Estimated by a model fitted to DFT

## HfZrO4 (Pc), Sr substituting for Zr next to Ti replacing a Zr atom, an ordered alloy
surrogate HSE06 results
E_B (neutral): 0.66 eV

## wurtzite GaN, interstitial N beside interstitial Cu
estimated HSE06 results
binding energy (positive if they attract) (Cu_i(+1) + N_i(0) → Cu_i–N_i(+1)): 0.84 eV

## BN (F-43m), single Be atom replacing B and the Zr-on-B substitution side by side
ML-estimated HSE06 results
energy lowering upon pairing, Be_B(-1) + Zr_B(0) → Be_B–Zr_B(-1): 0.2 eV

## monoclinic HfO2 (P21/c), nearest-neighbour configuration of a single Lu atom replacing Hf and a vacant Hf site
ML-estimated HSE06 results
binding energy (positive if they attract) (Lu_Hf(-1) + v_Hf(+1) → Lu_Hf–v_Hf(0)): 0.6 eV

## orthorhombic Si2N2O, Zr_Si substitutional defect as a nearest neighbour of Mg occupying one Si site
estimated HSE06 results
Fermi-level-dependent binding energy at the conduction band's bottom: -1.41 eV

## zinc-blende SiGe (F-43m), carbon replacing a silicon atom paired with a zinc atom occupying a germanium site, an ordered alloy
ML-predicted HSE06 results
binding energy for E_F pinned at the conduction band's bottom: 0.3 eV

## diamond, first-neighbour pair formed by the Si-on-C substitution and interstitial C
surrogate HSE06 results
binding energy in the neutral charge state: 1.21 eV

## litharge-type SnO, nearest-neighbour pair of Sr occupying one Sn site and I at a site normally held by O
ML-HSE06 results
binding energy (positive if they attract) (Fermi level at mid-gap): 0.14 eV